At the ML-r²SCAN level, SrAl₂O₄ (strontium monoaluminate) (P2₁/c) (remark: without LO-TO splitting) shows a top optical phonon of 911 cm-1. According to ML-r²SCAN+rVV10, As₂CaSn (I4̄2d) (remark: without LO-TO splitting) has a top optical phonon of 247 cm-1. At the ML-r²SCAN+rVV10 level, Sr3LaInSe6 (R-3c) (remark: without LO-TO splitting) shows a top optical phonon of 204 cm-1. At the ML-r²SCAN+rVV10 level, ordered BaTe₀.₅Se₀.₅ (I4cm) (remark: without LO-TO splitting) shows a top optical phonon of 127 cm-1. According to ML-r²SCAN, CuO₆Sr₅ (Pmn2₁) (remark: without LO-TO splitting) has a top optical phonon of 498 cm-1. At the ML-r²SCAN+rVV10 level, NaPaS3 (R-3) (remark: without LO-TO splitting) shows a top optical phonon of 344 cm-1. At the ML-r²SCAN level, Al₂C₃Nb (R3̄m) (remark: without LO-TO splitting) shows a top optical phonon of 853 cm-1. At the ML-r²SCAN+rVV10 level, NbF5 (Pnma) (remark: without LO-TO splitting) shows a top optical phonon of 787 cm-1. According to ML-r²SCAN, B₁₀CaLi₆NaO₁₄ (P2₁) (remark: without LO-TO splitting) has a top optical phonon of 1526 cm-1. At the ML-r²SCAN level, ordered Hf₀.₂₅Zr₁.₇₅GeN (Amm2) (remark: without LO-TO splitting) shows a top optical phonon of 560 cm-1. According to ML-r²SCAN+U, CuB2O4 (R-3) (remark: without LO-TO splitting) has a top optical phonon of 1164 cm-1. At the ML-r²SCAN+rVV10 level, BaLaLiTe₃ (Cmcm) (remark: without LO-TO splitting) shows a top optical phonon of 287 cm-1. At the ML-r²SCAN level, CsTlCrO4 (P21/m) (remark: without LO-TO splitting) shows a top optical phonon of 899 cm-1. According to ML-r²SCAN+U, Co₂O₈P₂Sr (P1̄) (remark: without LO-TO splitting) has a top optical phonon of 1165 cm-1. According to ML-r²SCAN, Ga₃N₅SnZn (P2₁) (remark: without LO-TO splitting) has a top optical phonon of 705 cm-1. At the ML-r²SCAN level, AcAl₃B₄O₁₂ (R32) (remark: without LO-TO splitting) shows a top optical phonon of 1341 cm-1. According to ML-r²SCAN, Ba2CdTe3 (Pnma) (remark: without LO-TO splitting) has a top optical phonon of 153 cm-1. According to ML-r²SCAN, GeLi₂MgS₄ (I4̄2m) (remark: without LO-TO splitting) has a top optical phonon of 402 cm-1. At the ML-r²SCAN0 level, Cs₃F₁₃In₂Si (P3̄c1) (remark: without LO-TO splitting) shows a top optical phonon of 751 cm-1. At the ML-r²SCAN level, N₅TaY₄ (P2₁/m) (remark: without LO-TO splitting) shows a top optical phonon of 635 cm-1. According to ML-r²SCAN0, MgO₇P₂Sn (P2₁/c) (remark: without LO-TO splitting) has a top optical phonon of 1263 cm-1. At the ML-r²SCAN+U level, double perovskite La₂NiO₆Pt (remark: without LO-TO splitting) shows a top optical phonon of 640 cm-1. According to ML-r²SCAN+U, LiO₄P (C2/c) (remark: without LO-TO splitting) has a top optical phonon of 1242 cm-1. At the ML-r²SCAN level, GeRu₃Ti₂ (P3̄m1) (remark: without LO-TO splitting) shows a top optical phonon of 293 cm-1.